# Predictions of a model fitted to DFT for known or invented materials (not first-principles results)

At the ML-r2SCAN+rVV10 level, rhombohedral Y₂Bi₁₂SnRuO₂₄ [#148] shows a rigidity modulus of 29.9 GPa.
According to ML-r²SCAN, orthorhombic Sc₅Mg₅Au₆ [#38] has a bare plasma frequency ωpl of 3.05 eV.